# A fitted model's guesses (not calculations)

Task: estimate the ML-r2SCAN+D4 result for the (010) face of Si2SeO7 in Pmn21.
Answer: ionization energy 8.90 eV